Values estimated by a neural network for possibly hypothetical materials (not calculations).

crystal; theory; remark; ΔE_f [eV/atom]
amorphous Hf70La30 oxynitride with 49% N; ML-r²SCAN+rVV10; a learned potential made the glass; -2.72
amorphous MgTaNi (atomic ratio Mg:Ta:Ni = 54:32:14); ML-DFT-r2SCAN; a learned potential made the glass; 0.13
amorphous In54Ga28Sn18 oxide; ML-r²SCAN+rVV10; a learned potential made the glass; -1.83
amorphous Hf–Mg–La–Ta–O (22.1 at.% Hf, 4.9 at.% Mg, 4.2 at.% La, 3.9 at.% Ta and 65 at.% O); ML-r²SCAN+rVV10; a learned potential made the glass; -3.59
amorphous In–Sn–Si–Te–O (12.4 at.% In, 12 at.% Sn, 6.4 at.% Si, 4.6 at.% Te and 64.6 at.% O); ML-r²SCAN+rVV10; a learned potential made the glass; -1.94
amorphous Al–Hf–Zr–O (34.4 at.% Al, 3.5 at.% Hf, 1.2 at.% Zr and 60.9 at.% O); ML-r²SCAN+rVV10; a learned potential made the glass; -3.29
amorphous Si–B–Ge–O (19.5 at.% Si, 12.8 at.% B, 3.2 at.% Ge and 64.5 at.% O); ML-r²SCAN+rVV10; a learned potential made the glass; -2.71
amorphous SrTeSe (atomic ratio Sr:Te:Se = 19:39:42); ML-r²SCAN+rVV10; a learned potential made the glass; -0.43
amorphous Y90Ni10 oxide; ML-r²SCAN+rVV10; a learned potential made the glass; -3.65
amorphous Sn–Si–In–B–O (22.7 at.% Sn, 5.5 at.% Si, 4.8 at.% In, 1.4 at.% B and 65.6 at.% O); ML-r²SCAN+rVV10; a learned potential made the glass; -1.94
amorphous La36Sb32Sn19Si13 oxide; ML-r²SCAN+rVV10; a learned potential made the glass; -2.54
amorphous Nb95Zr5 oxide; ML-r²SCAN+rVV10; a learned potential made the glass; -2.87